Task: estimate the ML-r2SCAN meta-GGA result for amorphous silicon magnesium aluminum oxide (Mg/(Si+Mg+Al) = 0.21, Al/(Si+Mg+Al) = 0.05) (remark: a learned potential made the glass).
Answer: static dielectric constant 5.11

Q: What does ML-HSE06 hybrid DFT give for monocalcium aluminate [P2₁]?
A: The electronic permittivity is 2.70.